Estimated by a model fitted to DFT

hexagonal titanium (0001) on cubic germanium (100) by ML-predicted r2SCAN+rVV10 (remark: this method failed a lab check: work of separation) → ideal work of separation 3.01 J/m²
cubic Cu3Au (110) on fluorite-type dysprosium dihydride (110) by ML-predicted r2SCAN+rVV10 → ideal work of separation 2.41 J/m²
D88 pentatitanium trisilicide (0001) on rhombohedral Sb2Te2Se (0001) by ML-predicted r2SCAN+rVV10 (remark: this method failed a lab check: work of separation) → ideal work of separation 2.26 J/m²
cubic cadmium sulfide (100) on cubic indium arsenide (100) by ML-predicted r2SCAN+rVV10 → ideal work of separation 1.3 J/m²
hexagonal zirconium diboride (0001) on cubic ZrRu (111) by ML-predicted r2SCAN+rVV10 → ideal work of separation 5.36 J/m²
cubic potassium zinc fluoride (110) on cubic cadmium sulfide (110) by ML-predicted r2SCAN+rVV10 → ideal work of separation 0.87 J/m²
perovskite Ti3AlN (110) on tetragonal tantalum arsenide (101) by ML-predicted r2SCAN+rVV10 → ideal work of separation 3.84 J/m²
tetragonal Ta2Ni (211) on tetragonal yttrium disilicide (103) by ML-predicted r2SCAN+rVV10 → ideal work of separation 3.99 J/m²
W(110) on Ni2Si(101) (Co2Si structure) by ML-predicted r2SCAN+rVV10 (remark: this method has passed no lab check, and failed one on pairs that react) → ideal work of separation 4.84 J/m²
Fm-3m NbN(100) on Cmce Ga(100) by ML-predicted r2SCAN+rVV10 → ideal work of separation 1.45 J/m²
P63/mmc GaS(0001) on Cmcm KCuO2(110) by ML-predicted r2SCAN+rVV10 → ideal work of separation 0.21 J/m²
cubic PtAl (110) on γ′-Cu3Al (100) by ML-predicted r2SCAN+rVV10 → ideal work of separation 3.05 J/m²
face-centered cubic silver (100) on tetragonal Ga2AsP (001) [zincblende (100)] by ML-predicted r2SCAN+rVV10 (remark: this method failed a lab check: work of separation) → ideal work of separation 1.28 J/m²
cubic Laves phase YNi2 (111) on orthorhombic Ag3Sn (100) by ML-predicted r2SCAN+rVV10 → ideal work of separation 2.53 J/m²
marcasite-type copper diselenide (001) on hexagonal Ti2GaC (0001) by ML-predicted r2SCAN+rVV10 → ideal work of separation 4.25 J/m²
oP10-CrB4 (001) on orthorhombic iron diselenide (010) by ML-predicted r2SCAN+rVV10 (remark: this method failed a lab check: work of separation) → ideal work of separation 2.12 J/m²